amorphous Al62Zr38 oxynitride with 35% N / ML-r2SCAN+rVV10 (remark: a learned potential made the glass) / formation energy per atom -2.66 eV per atom
amorphous Ga₂₄Ge₁₁S₆₅ (at.%) / ML-r2SCAN+rVV10 (remark: a learned potential made the glass) / formation energy per atom -0.48 eV per atom
amorphous In₃₃Sb₂₁Te₄₆ (at.%) / ML-r2SCAN+rVV10 (remark: a learned potential made the glass) / formation energy per atom -0.19 eV per atom
amorphous SnO₂–In₂O₃–ZnO (78.6 mol% SnO₂, 15.6 mol% In₂O₃, 5.8 mol% ZnO) / ML-r2SCAN+rVV10 (remark: a learned potential made the glass) / formation energy per atom -1.75 eV per atom
amorphous (In₂O₃)₀.₃₂₁(Al₂O₃)₀.₁₇₂(SiO₂)₀.₂₅₄(SnO₂)₀.₂₅₄ / ML-r2SCAN+rVV10 (remark: a learned potential made the glass) / formation energy per atom -2.30 eV per atom
amorphous (TiO₂)₀.₈₀₇(Nb₂O₅)₀.₀₈(Ga₂O₃)₀.₀₅₇(ZrO₂)₀.₀₅₇ / ML-r2SCAN+rVV10 (remark: a learned potential made the glass) / formation energy per atom -3.14 eV per atom
a-ZrO₂-Ta₂O₅-PbO (28.2 mol% Ta₂O₅ and 12.8 mol% PbO, balance ZrO₂) / ML-r2SCAN+rVV10 (remark: a learned potential made the glass) / formation energy per atom -3.21 eV per atom
amorphous As₂₁Sb₃₈Se₄₁ (at.%) / ML-r2SCAN+rVV10 (remark: a learned potential made the glass) / formation energy per atom -0.07 eV per atom
amorphous Fe₄₅B₄₇C₈ (at.%) / ML-DFT-r2SCAN (remark: a learned potential made the glass) / formation energy per atom 0.08 eV per atom
amorphous Ge₁₉Si₃₃Te₄₈ (at.%) / ML-r2SCAN+rVV10 (remark: a learned potential made the glass) / formation energy per atom 0.08 eV per atom
amorphous (Al₂O₃)₀.₄₅₂(HfO₂)₀.₄₁₃(Ta₂O₅)₀.₁₃₅ / ML-r2SCAN+rVV10 (remark: a learned potential made the glass) / formation energy per atom -3.32 eV per atom
amorphous Si₀.₉₃Al₀.₀₇O₀.₃₂₆N₁.₀₉₂ / ML-r2SCAN+rVV10 (remark: a learned potential made the glass) / formation energy per atom -1.45 eV per atom
amorphous Ga₁₁B₂₇C₅₄O₈ (at.%, mass density 2.161 g cm⁻³) / ML-r2SCAN+rVV10 (remark: a learned potential made the glass) / formation energy per atom 0.06 eV per atom
amorphous Sb41Te59 / ML-r2SCAN+rVV10 (remark: a learned potential made the glass) / formation energy per atom 0.02 eV per atom
amorphous Ge₄₁Te₂₃Se₁₉S₁₇ (at.%) / ML-r2SCAN+rVV10 (remark: a learned potential made the glass) / formation energy per atom -0.09 eV per atom
amorphous Sr₇₉Ni₁₁Fe₁₀ (at.%) / ML-DFT-r2SCAN (remark: a learned potential made the glass) / formation energy per atom 0.10 eV per atom
amorphous Na33H50C17 at 1.297 g/cm³ / ML-r2SCAN+rVV10 (remark: a learned potential made the glass) / formation energy per atom -0.44 eV per atom
amorphous As₄₂Sb₃₅Te₁₈S₅ (at.%) / ML-r2SCAN+rVV10 (remark: a learned potential made the glass) / formation energy per atom 0.08 eV per atom
amorphous (WO₃)₀.₇₅(HfO₂)₀.₂₅ / ML-r2SCAN+rVV10 (remark: a learned potential made the glass) / formation energy per atom -2.55 eV per atom
amorphous S24As18Se58 / ML-r2SCAN+rVV10 (remark: a learned potential made the glass) / formation energy per atom 0.03 eV per atom
amorphous (ZrO₂)₀.₆₁₈(La₂O₃)₀.₂₁₂(HfO₂)₀.₁₇ / ML-r2SCAN+rVV10 (remark: a learned potential made the glass) / formation energy per atom -3.73 eV per atom
amorphous Zr₀.₆₃Te₀.₃₇O₁.₅₈₁N₀.₂₇₉ / ML-r2SCAN+rVV10 (remark: a learned potential made the glass) / formation energy per atom -2.53 eV per atom
amorphous (SiO₂)₀.₈₀₇(Al₂O₃)₀.₁₀₅(ZrO₂)₀.₀₈₈ / ML-r2SCAN+rVV10 (remark: a learned potential made the glass) / formation energy per atom -3.04 eV per atom
amorphous Ni₇₆Cr₇Si₆B₁₁ (at.%) / ML-DFT-r2SCAN (remark: a learned potential made the glass) / formation energy per atom -0.05 eV per atom
amorphous (Ta₂O₅)₀.₆₇(Bi₂O₃)₀.₂₁₇(HfO₂)₀.₁₁₃ / ML-r2SCAN+rVV10 (remark: a learned potential made the glass) / formation energy per atom -2.78 eV per atom
amorphous (ZnO)₀.₄₇(In₂O₃)₀.₂₀₅(MgO)₀.₁₆₉(SiO₂)₀.₁₅₇ / ML-r2SCAN+rVV10 (remark: a learned potential made the glass) / formation energy per atom -2.04 eV per atom
amorphous Ga₁₅In₁₄Te₇₁ (at.%) / ML-r2SCAN+rVV10 (remark: a learned potential made the glass) / formation energy per atom -0.19 eV per atom
amorphous N71B22Cr7 / ML-DFT-r2SCAN (remark: a learned potential made the glass) / formation energy per atom -0.53 eV per atom
amorphous Al₀.₆₄Si₀.₃₆O₀.₆₇₂N₀.₆₇₂ / ML-r2SCAN+rVV10 (remark: a learned potential made the glass) / formation energy per atom -2.13 eV per atom
amorphous (La₂O₃)₀.₇₇(TiO₂)₀.₂₃ / ML-r2SCAN+rVV10 (remark: a learned potential made the glass) / formation energy per atom -3.67 eV per atom
amorphous Ti65P21Ge14 oxide / ML-r2SCAN+rVV10 (remark: a learned potential made the glass) / formation energy per atom -2.88 eV per atom
amorphous Ta63Zr25Hf8Si4 oxide / ML-r2SCAN+rVV10 (remark: a learned potential made the glass) / formation energy per atom -3.22 eV per atom